# Learned estimates of DFT results for known or invented materials

With ML-DFT (PBEsol), we obtain for the (100) surface of NiZnSn (F-43m) a work function φ of 4.30 eV. With ML-r2SCAN+rVV10, we obtain for amorphous P22Ag25Se53 (remark: a learned potential made the glass) an energy of formation ΔEf of -0.05 eV atom⁻¹. Calculations on LiAc2PO6 (C2/m) with ML-r2SCAN meta-GGA yield a conduction-band effective mass of 0.77 m0. With ML-r2SCAN+rVV10, we obtain for the (100) surface of Fr2Ag2TiSe4 (C222) an ionization energy of 4.23 eV. With ML-r2SCAN meta-GGA, we obtain for HfTiN2 (C2/m) a B0 of 271 GPa. Calculations on Ge and Ir on each other's sites in Ba3Ir4Ge4 (I-43m) (charge: 0) with ML-r2SCAN meta-GGA yield an energy required to interchange two atoms on nearby lattice sites of 2.10 eV. Calculations on amorphous Si83Mo17 oxynitride with 82% N with ML-r2SCAN with HSE06's shift (remark: a learned potential made the glass; this method failed a lab check) yield a predicted Tauc gap of 3.31 eV. With ML-r2SCAN meta-GGA, we obtain for Nb2SnB (P63/mmc) an unscreened plasma frequency ωp from the r²SCAN functional of 4.62 eV. Calculations on a N-site vacancy in CdAlON (#26) with ML-DD-RSH-CAM (remark: further charges may be stable) yield a (+1/0) donor level above the valence band of 2.91 eV. Calculations on amorphous 46.4SnO2·35.1ZrO2·15.5HfO2·3.1In2O3 with ML-r2SCAN with HSE06's shift (remark: a learned potential made the glass; this method failed a lab check) yield a predicted Tauc gap of 3.76 eV. Calculations on Ca2Zn2SbAsF2 (P4mm) with ML-r2SCAN meta-GGA yield a hole effective mass of 0.41 m0. Calculations on La2Zn6Ag3BO12 (#1) with ML-r2SCAN+rVV10 yield a hole effective mass of 2.92 m0.